Estimates for ideal, clean interfaces

Fm-3m Rh(100) on Pm-3m MgAu(111)
functional: ML-predicted r2SCAN+rVV10
ideal work of separation: 3.2 J/m^2

Ta (110) (Im-3m) on a BiOCl (001) (P4/nmm) substrate
functional: ML-predicted r2SCAN+rVV10
remark: this method failed a lab check: work of separation
ideal work of separation: 0.8 J/m^2

Fm-3m YB12(110) on I4/mcm Ta5Ge3(110)
functional: ML-predicted r2SCAN+rVV10
ideal work of separation: 5.2 J/m^2

Zr (10-10) (P6_3/mmc) on a Ba4Sb2O (001) (I4/mmm) substrate
functional: ML-predicted r2SCAN+rVV10
remark: this method failed a lab check: work of separation
ideal work of separation: 1.6 J/m^2

Cmcm SrSn(010) on P63/mmc BaAgP(0001)
functional: ML-predicted r2SCAN+rVV10
remark: this method failed a lab check: work of separation
ideal work of separation: 0.5 J/m^2

NbIr3 (100) (Pm-3m) on an AlP (100) (F-43m) substrate
functional: ML-predicted r2SCAN+rVV10
remark: this method failed a lab check: work of separation
ideal work of separation: 4.3 J/m^2

HgPo (100) (Fm-3m) on a ZnIn2Te4 (100) (I-4) substrate
functional: ML-predicted r2SCAN+rVV10
remark: this method failed a lab check: work of separation
ideal work of separation: 0.3 J/m^2

CuAu (101) in contact with Ni2B (112)
functional: ML-predicted r2SCAN+rVV10
remark: this method has passed no lab check, and failed one on pairs that react
ideal work of separation: 3 J/m^2

Cu (100) (Fm-3m) on a Cs2PtC2 (11-20) (P-3m1) substrate
functional: ML-predicted r2SCAN+rVV10
remark: this method failed a lab check: work of separation
ideal work of separation: 1.1 J/m^2

HfH2 (101) (I4/mmm) on a TiTc (100) (Pm-3m) substrate
functional: ML-predicted r2SCAN+rVV10
ideal work of separation: 3.8 J/m^2

Sb2Te (0001) (P-3m1) on a Na3OCl (100) (Pm-3m) substrate
functional: ML-predicted r2SCAN+rVV10
remark: this method failed a lab check: work of separation
ideal work of separation: 0.4 J/m^2

TiGa3 (112) (I4/mmm) on a TmAu (110) (Pm-3m) substrate
functional: ML-predicted r2SCAN+rVV10
ideal work of separation: 2.4 J/m^2

Ag2SeO4 (001) (Fddd) on a Mg3Nb6O11 (0001) (P-3m1) substrate
functional: ML-predicted r2SCAN+rVV10
ideal work of separation: 1.6 J/m^2

ZrGe2 (001) (Cmcm) on a BN (110) (F-43m) substrate
functional: ML-predicted r2SCAN+rVV10
remark: this method failed a lab check: work of separation
ideal work of separation: 1.1 J/m^2

PtSn2 (110) (Fm-3m) on a Nb (110) (Im-3m) substrate
functional: ML-predicted r2SCAN+rVV10
ideal work of separation: 3.3 J/m^2

Ca (110) (Fm-3m) on a LiBr (100) (Fm-3m) substrate
functional: ML-predicted r2SCAN+rVV10
remark: this method failed a lab check: work of separation
ideal work of separation: 0.4 J/m^2

Ba4Ta2O9 (0001) (P6_3/m) on a TaBO4 (100) (I4_1/amd) substrate
functional: ML-predicted r2SCAN+rVV10
ideal work of separation: 0.5 J/m^2

PrMg (111) (Pm-3m) on a Sr3V2O8 (0001) (R-3m) substrate
functional: ML-predicted r2SCAN+rVV10
remark: this method failed a lab check: work of separation
ideal work of separation: 1.6 J/m^2

AgMg (110) in contact with Li2O (111)
functional: ML-predicted r2SCAN+rVV10
remark: this method failed a lab check: a work of adhesion's change between two substrates
ideal work of separation: 0.6 J/m^2

Ga (010) in contact with MgTiO3 (10−14)
functional: ML-predicted r2SCAN+rVV10
remark: this method failed a lab check: a work of adhesion's change between two substrates
ideal work of separation: 0.6 J/m^2

MnIr (110) (P4/mmm) on a Hf3Te2 (001) (I4/mmm) substrate
functional: ML-predicted r2SCAN+rVV10
ideal work of separation: 1.5 J/m^2

TaAs (103) (I4_1md) on a PtSb (10-10) (P6_3/mmc) substrate
functional: ML-predicted r2SCAN+rVV10
ideal work of separation: 1 J/m^2

P63/mmc Pm(0001) on P63/mmc La(0001)
functional: ML-predicted r2SCAN+rVV10
ideal work of separation: 2 J/m^2

Li (110) in contact with Ta-terminated tungsten carbide-type TaN (10−12)
functional: ML-predicted r2SCAN+rVV10
remark: this method has passed no lab check, and failed one on pairs that react
ideal work of separation: 2.2 J/m^2

Fm-3m ThP(100) on P4/nmm CuMnAs(001)
functional: ML-predicted r2SCAN+rVV10
ideal work of separation: 2.2 J/m^2

YB2 (11-20) (P6/mmm) on a LiPb (10-11) (R-3m) substrate
functional: ML-predicted r2SCAN+rVV10
ideal work of separation: 1.5 J/m^2

CaF2 (110) (Fm-3m) on a La2Zr2O7 (110) (Fd-3m) substrate
functional: ML-predicted r2SCAN+rVV10
ideal work of separation: 1.1 J/m^2

Nb3Au (100) (Pm-3n) on a TiTc (111) (Pm-3m) substrate
functional: ML-predicted r2SCAN+rVV10
ideal work of separation: 5.2 J/m^2

BaGeF6 (01-12) (R-3m) on a Cd2GeAs4 (001) (Pnma) substrate
functional: ML-predicted r2SCAN+rVV10
ideal work of separation: 0.3 J/m^2

AgYTe2 (101) (P-42_1m) on a BaPdS2 (010) (Cmcm) substrate
functional: ML-predicted r2SCAN+rVV10
ideal work of separation: 0.4 J/m^2

Cs2PtCl6 (110) (Fm-3m) on a TeO3 (01-12) (R-3c) substrate
functional: ML-predicted r2SCAN+rVV10
ideal work of separation: 0.3 J/m^2

MoGe2 (101) (Pnma) on an Ac (111) (Fm-3m) substrate
functional: ML-predicted r2SCAN+rVV10
ideal work of separation: 2.8 J/m^2